## ordered TiFeNiIn₀.₅Al₀.₅ [P4̄m2, No. 115]
ML-r2SCAN results
estimated electronic band gap: 0.00 eV

## Cs₂Nb₇AlCl₇O₁₄F₅ [P1, No. 1]
ML-r2SCAN results
estimated electronic band gap: 2.93 eV